| Compound | Symmetry | System | Method | Remark | Result |
|---|---|---|---|---|---|
| GdAsO$_{4}$ | I4$_{1}$/amd, #141 | - | ML-r2SCAN | - | predicted bandgap 4.84 eV |
| SrSbTe2F | P4/nmm | - | ML-r²SCAN+rVV10 | - | m$_{h}$ 0.136 m0 |
| CdMg6N4 | Cmcm | - | ML-r²SCAN+rVV10 | - | formation energy from the elements -0.68 eV atom⁻¹ |
| Cd$_{2}$GaPt | P4/m, #83 | - | ML-r²SCAN+rVV10 | - | formation energy from the elements -0.32 eV atom⁻¹ |
| PtSi–3C-SiC(001) interface | - | - | ML-r²SCAN with HSE06 band edges | this method failed a lab check | n-type Schottky barrier height 0.60 eV |
| Ba$_{6}$Tb$_{2}$Al$_{4}$O$_{15}$ | P2/c, #13 | - | ML-r2SCAN | - | G 54 GPa |
| Rb$_{2}$Te(111) [Fm$\bar{3}$m]/BAs(110) [F$\bar{4}$3m] heterostructure | - | - | ML-r²SCAN+rVV10 with HSE06 band edges | - | valence band offset E$_{v}$(Rb$_{2}$Te) − E$_{v}$(BAs) 0.45 eV |
| Sn(100) on BN(0001) (layered boron nitride structure) | - | - | ML-r²SCAN+rVV10 with HSE06 band edges | - | n-type Schottky barrier height 2.94 eV |
| Ca$_{4}$ZrBiOsO$_{10}$ | C2/c, #15 | - | ML-HSE06 | - | predicted bandgap 2.24 eV |
| Y(0001)/WSSe monolayer (S side down) junction | - | - | ML-r²SCAN+rVV10 | - | work of adhesion W$_{adh}$ for rigid separation 2.24 J m-2 |
| Hf2WO6Br2 | P-1 | - | ML-HSE06 | - | predicted bandgap 2.79 eV |
| ZnAu2F8 | P21/c | Li on Zn's site | ML-DD-RSH-CAM | further charges may be stable | (1−/0) charge transition level above the VBM 2.41 eV |
| Zn$_{9}$Cu$_{2}$Ni$_{4}$Pt$_{3}$ | P$\bar{3}$m1, #164 | - | ML-PBEsol | - | K$_{0}$ 170 GPa |
| Mg$_{2}$Si(110) [Fm$\bar{3}$m]/BaSnO$_{3}$(110) [Pm$\bar{3}$m] heterostructure | - | - | ML-r²SCAN+rVV10 with HSE06 band edges | - | valence band offset E$_{v}$(Mg$_{2}$Si) − E$_{v}$(BaSnO$_{3}$) 3.15 eV |
| Ca$_{3}$Ga$_{7}$Al$_{2}$ | R$\bar{3}$m, #166 | - | ML-r2SCAN | - | unscreened plasma frequency 5.22 eV |
| Sr$_{2}$TaRhO$_{6}$ | P2$_{1}$/c, #14 | - | ML-r²SCAN+U | without LO-TO splitting | highest optical phonon frequency at Γ 841 cm^-1 |